Crystal & Functional & Remark & Young's modulus [GPa] \\
\hline
a-Ge$_{0.53}$Bi$_{0.47}$O$_{1.765}$ & ML-r²SCAN+rVV10 & a learned potential made the glass & 52 \\
a-N$_9$Se$_{91}$ & ML-r²SCAN+rVV10 & a learned potential made the glass & 13 \\
a-Ge$_9$Si$_9$Te$_{82}$ & ML-r²SCAN+rVV10 & a learned potential made the glass & 18 \\
a-Bi$_{0.51}$Al$_{0.49}$O$_{1.5}$ & ML-r²SCAN+rVV10 & a learned potential made the glass & 73 \\
amorphous Ta25Sb17Se30S28 & ML-r²SCAN+rVV10 & a learned potential made the glass & 38 \\
amorphous Nb58Si42 oxide & ML-r²SCAN+rVV10 & a learned potential made the glass & 59 \\
amorphous In37Se43S20 & ML-r²SCAN+rVV10 & a learned potential made the glass & 35 \\
a-In$_{0.63}$Zn$_{0.21}$Sn$_{0.16}$O$_{1.475}$ & ML-r²SCAN+rVV10 & a learned potential made the glass & 110 \\
a-As$_{11}$S$_{40}$Si$_7$Te$_{42}$ & ML-r²SCAN+rVV10 & a learned potential made the glass & 17 \\
a-Si$_{0.8}$Mg$_{0.11}$Al$_{0.09}$O$_{1.845}$ & ML-r²SCAN+rVV10 & a learned potential made the glass & 73 \\
a-Hf$_{0.38}$Ta$_{0.36}$La$_{0.26}$O$_{2.05}$ & ML-r²SCAN+rVV10 & a learned potential made the glass & 106 \\
a-Si$_{0.48}$Al$_{0.34}$B$_{0.18}$O$_{1.74}$ & ML-r²SCAN+rVV10 & a learned potential made the glass & 70 \\